Surrogate-model predictions

We ran ML-predicted HSE06 on In on C's site next to interstitial O in 3C-SiC (F-43m) (remark: shallow levels aren't counted) and found that its transition level above valence band (0/-1) is 1.8 eV.